Estimates, from a fitted model

For each compound: ML-estimated bulk modulus K [GPa]; ML-estimated formation enthalpy [eV/atom]
PrTa<sub>12</sub>Fe<sub>4</sub> is 190 -0.05
Ca<sub>1.01</sub>Fe<sub>0.01</sub>Si<sub>0.98</sub>Sn<sub>0.909</sub>Pt<sub>0.101</sub>O<sub>5</sub> is 125 -2.78
Li<sub>10</sub>Mg<sub>3</sub>Al<sub>8</sub>S<sub>20</sub> is 46.5 -1.52
NdNaTa<sub>4</sub>C<sub>2</sub>O<sub>16</sub> is 121 -2.73
BRuInO is 126 -0.91
La0.4Eu0.6Pd3B0.48 is 133 -0.71
Ta<sub>0.28</sub>W<sub>0.72</sub>B is 344 -0.53
Cr<sub>2</sub>CdTe<sub>4</sub> is 59 -0.45
Li<sub>5</sub>B<sub>3</sub>N<sub>3</sub> is 69 -0.85
Nb<sub>0.94</sub>Zr<sub>0.06</sub> is 169 -0.03
Zn0.98In0.02 is 69 -0.06
CaLu<sub>2</sub>Se<sub>4</sub> is 60 -2.09
Ni<sub>2</sub>Mo<sub>3</sub>C<sub>0.8</sub>N<sub>0.2</sub> is 323 -0.14
Cu2IrO4 is 176 -0.79
Cd<sub>0.12</sub>Fe<sub>0.12</sub>Ge<sub>2</sub>S<sub>4</sub> is 27.0 -0.46
Li<sub>5</sub>GaS<sub>4</sub> is 43.1 -1.40